Task: estimate the ML-r2SCAN+U result for hexagonal Cl2 Fe1 Na1 O6 P2 (P6<sub>3</sub>mc).
Answer: estimated direct-gap volume deformation potential a<sub>V</sub> -1.17 eV

Q: What does ML-r²SCAN give for monoclinic strontium magnesium tungstate (C2/m)?
A: The estimated direct-gap volume deformation potential a<sub>V</sub> is -1.73 eV.

Task: estimate the ML-r²SCAN result for triclinic Be3 Ca1 O12 Si4 (P-1).
Answer: estimated direct-gap volume deformation potential a<sub>V</sub> -5.60 eV

Q: What does ML-r2SCAN+U give for tetragonal Ca1 F6 Sn2 (I4/mmm)?
A: The estimated direct-gap volume deformation potential a<sub>V</sub> is 3.20 eV.